crystal  functional  remark  separation energy per unit area [J/m²]
bilayer Ni2BiI2  ML-r2SCAN+rVV10  this method failed a lab check  0.299
bilayer NiS  ML-r2SCAN+rVV10  this method failed a lab check  0.454
BL GePSe3  ML-r2SCAN+rVV10  this method failed a lab check  0.267
BL Au2Te3O10  ML-r2SCAN+rVV10  this method failed a lab check  0.583
BL CaCl2O4  ML-r2SCAN+rVV10  this method failed a lab check  0.309
BL NbF4  ML-r2SCAN+rVV10  this method failed a lab check  0.428
BL MoZnTeO6  ML-r2SCAN+rVV10  this method failed a lab check  0.539
BL CrGaSe3  ML-r2SCAN+rVV10  this method failed a lab check  0.279
BL Bi3Se4  ML-r2SCAN+rVV10  this method failed a lab check  0.315
BL SiPS3  ML-r2SCAN+rVV10  this method failed a lab check  0.232
bilayer SnAs2Te4  ML-r2SCAN+rVV10  this method failed a lab check  0.342
BL Sb2CuTe4  ML-r2SCAN+rVV10  this method failed a lab check  0.374
BL CdInTe2Se6  ML-r2SCAN+rVV10  this method failed a lab check  0.353
BL Ta2MoO6  ML-r2SCAN+rVV10  this method failed a lab check  0.417
BL P2Se3  ML-r2SCAN+rVV10  this method failed a lab check  0.267
BL TeI2  ML-r2SCAN+rVV10  this method failed a lab check  0.220
bilayer MnNbTe4  ML-r2SCAN+rVV10  this method failed a lab check  0.372
BL AcAgP2Se6  ML-r2SCAN+rVV10  this method failed a lab check  0.264
BL BiPSe3  ML-r2SCAN+rVV10  this method failed a lab check  0.273
BL AgC2S2O6F6  ML-r2SCAN+rVV10  this method failed a lab check  0.157
BL MoMnTeO6  ML-r2SCAN+rVV10  this method failed a lab check  0.541
BL HgHBr  ML-r2SCAN+rVV10  this method failed a lab check  0.273
BL NbBrS  ML-r2SCAN+rVV10  this method failed a lab check  0.287
BL LiAuI4  ML-r2SCAN+rVV10  this method failed a lab check  0.247
BL InBi2Te4  ML-r2SCAN+rVV10  this method failed a lab check  0.331
BL CrBr2  ML-r2SCAN+rVV10  this method failed a lab check  0.207
BL InI  ML-r2SCAN+rVV10  this method failed a lab check  0.267
BL ScPSe4  ML-r2SCAN+rVV10  this method failed a lab check  0.249
BL Ta2NiSe6  ML-r2SCAN+rVV10  this method failed a lab check  0.336
BL AcSe3  ML-r2SCAN+rVV10  this method failed a lab check  0.324
bilayer InSI  ML-r2SCAN+rVV10  this method failed a lab check  0.208
BL MnS  ML-r2SCAN+rVV10  this method failed a lab check  0.381